Estimates, from a fitted model

# ML-estimated band-gap energy [electron-volts]; ML-estimated highest optical mode frequency [meV]
FeGeTe3: 0.44 35.0
FeBi2S4Cl (C2/m): 0.78 41.4
KTlSe2: 1.70 25.4
Ba2Tb0.85Er0.15IrO6: 0.79 94.4
monoclinic RuZnSm2O6 (P21/c): 1.01 82.0
NiAlTm3S7: 1.69 57.8
Ga8K2Se3: 1.05 29.0
Al2Hg2Bi2S3Cl8: 2.69 59.9
CsI0.8Br0.2O3: 4.07 96.9
Si0.7Sn0.3: 0.77 58.3
CrMn2I2O11: 1.65 114
Fe1.5Co1.5BO5: 1.94 140
Ba3As2Se7: 1.60 35.5
PbBi6Mg3Se13: 0.55 26.3
CsNdTeS: 2.72 27.3
OsO1.94Zn0.06: 0.63 90.6